tetragonal CuHgSe2 (I-42d), neutral Cu vacancy, Cu-rich limit; ML-r2SCAN; formation enthalpy: 1.37 eV